Surrogate-model predictions (not first-principles results)

Calculations on a-As31Ge43Sb19Se7 with ML-r2SCAN+rVV10 (remark: a learned potential made the glass) yield a density of 5.35 g/cm³. Calculations on a-Hf0.59Al0.3Ti0.08Zr0.03O1.85 with ML-r2SCAN+rVV10 (remark: a learned potential made the glass) yield a density of 7.45 g/cm³.